At the ML-r2SCAN+rVV10 level, CsAg2I3 (P2_1) shows a modulus of rigidity (G) of 5.5 GPa.
At the ML-r²SCAN level, CdGeN2 (Pna2_1) shows an electronic part of the relative permittivity (ε_el) of 6.04.
According to ML-r²SCAN, Ba5(RhO3)3F (C222_1) (remark: without LO-TO splitting) has a highest-frequency Γ mode without LO–TO splitting of 647 cm⁻¹.
According to ML-r²SCAN, the (010) Cd2Fe6Sn3Se14 surface (Cm) has a surface energy σ of 0.30 J m-2.
According to ML-r²SCAN, amorphous As14Ge12S67Te7 (remark: a learned potential made the glass) has a static k value of 7.5.
According to ML-HSE, Sr2RuO5 (C2/c) has a predicted bandgap energy of 1.82 eV.
At the ML-r2SCAN with HSE06 band edges level, F on Se's site in Ag7TaSe6 (Pc) (remark: further charges may be stable) shows an ε(+1/0) − E_v of 1.26 eV.
According to ML-r²SCAN, non-crystalline Al0.34Se0.66 (remark: a learned potential made the glass) has a static k value of 9.0.
At the ML-r²SCAN level, non-crystalline Si0.64Ta0.29Y0.07O2.11 (remark: a learned potential made the glass) shows a formation energy of -2.98 eV/atom.
According to ML-r2SCAN+rVV10, non-crystalline Zn0.59W0.37Ge0.04O1.78 (remark: a learned potential made the glass) has a mass density of 5.90 g/cm3.
According to ML-r²SCAN, the (01-1) surface of KLa7(O2)8 (P1) has a surface energy σ of 0.62 J m-2.
At the ML model of a dielectric-dependent hybrid+SOC level, the β-Al1.25In0.25Ga0.5O3–β-AlIn0.5Ga0.5O3 heterointerface, pseudomorphic on β-Al0.75Ga1.25O3(001) (remark: this method failed a lab check) shows a valence band step from β-AlIn0.5Ga0.5O3 to β-Al1.25In0.25Ga0.5O3 of -0.31 eV.
At the ML-HSE level, amorphous Si42Al30Ti28 oxide (remark: a learned potential made the glass) shows a predicted gap with tail states of 4.40 eV.
At the ML-r2SCAN+U level, BiIn11W12O48 (Cmmm) shows a ΔH_f of -2.05 eV/atom.
According to ML-r2SCAN+rVV10, the (130) CaNO3·3H2O surface (Cmcm) (from the bulk band edges) has a VBM depth below vacuum of 6.45 eV.
According to ML-r2SCAN+rVV10, VO2I (P3121) has an effective hole mass of 1.17 m_e.
At the ML-r²SCAN level, CaSb2B4Te12 (C2/c) shows a conduction-band effective mass of 0.66 m_e.
According to ML-r2SCAN+rVV10, TcMo7Se16 (Pmn2_1) has an incompressibility of 51.6 GPa.
At the ML-r2SCAN+rVV10 level, two-layer GeAsS (remark: this method failed a lab check) shows an ideal work of separation of 0.263 J m-2.
According to ML-r2SCAN+rVV10 with HSE06 band edges, the PbSe(100)/K2Pt(111) heterojunction has a valence band step from K2Pt to PbSe of 0.56 eV.
According to ML-r2SCAN+rVV10 with HSE06 band edges, a CuS2(100)/Cu2HgSiTe4(001) Schottky contact (remark: this method failed a lab check) has a barrier height Φ_Bn of 0.58 eV.
According to ML-r²SCAN, Lu6Y4Te15 (R-3c) has a predicted bandgap energy of 1.44 eV.
According to ML-DD-RSH-CAM, F on S's site in SiS2 (I-42d) (remark: further charges may be stable) has an ε(+1/0) − E_v of 2.56 eV.
According to ML-r²SCAN, Pt2ZnAl3 (Pmc21) has a predicted bandgap energy of 0.00 eV.